Estimates, from a fitted model

For each compound: ML-estimated melting point [K]; ML-estimated characteristic Debye temperature [kelvins]; ML-estimated bulk modulus [GPa]; ML-estimated room-temperature thermal conductivity [W/mK]; ML-estimated volume per atom [Å³]
MgAs₂: 1026 267 41.1 3.98 23.9
Ba0.75Sr0.25F2: 1552 299 59 3.14 18.77
Ce26Fe8In9 (P4/mbm): 976 169 43.5 0.99 27.9
AlS: 1374 323 31.9 11.6 20.9
K₅NdI₈Cl₄: 686 125 12.5 0.424 39.4
K₁₁Ce₃Sn₄Br₂₈: 744 147 15.7 0.408 34.7
rhombohedral Y₂Si₁₇ (R-3m): 1213 510 91 19.0 18.56
KBe2Br3: 715 176 16.6 1.78 26.3
Ag₆W₂O₉: 1024 167 69 1.10 14.61
Rb₂Ge₂O₅: 1174 282 40.1 2.06 17.78
SBr4: 308 116 8.6 0.98 32.7
LaO: 2674 357 129 42.8 17.13
FBr: 250 144 9.6 1.32 21.9
RbErCl4: 990 169 18.7 1.05 31.0
monoclinic Cs₂TcCl₆ (P2₁/c): 850 143 13.2 0.69 29.9
SnHI₄Cl: 367 104 8.4 0.55 36.9
Zn₃(AuO₃)₂: 1308 296 110 4.60 12.49
ICl₃N: 272 129 8.7 0.93 27.9
Ti₆Ir₁₆Si₇: 2063 325 262 5.0 14.06
cubic O₀.₂₂Rb₁.₇₈ (Im-3m): 422 70.2 3.61 23.9 72.2
GdCr₂: 1493 269 82 7.7 18.13
Ta₇Pd₃: 2138 259 214 20.1 16.99
W₃SO₈: 1266 306 70 5.1 14.93
IrPd₀.₀₅Ga₀.₉₅: 1618 288 237 28.6 13.76